# Output of a DFT surrogate for possibly hypothetical materials (not first-principles results)

- BaSc<sub>2</sub>ZnTe<sub>5</sub> (I4/mcm, #140): ML-DFT-r2SCAN optical reflectivity at photon energies below E<sub>g</sub> 0.275
- LaGaOS<sub>2</sub> (Pca2<sub>1</sub>, #29): ML-DFT-r2SCAN vibrational Helmholtz energy A<sub>vib</sub> at 1000 K -322 meV per atom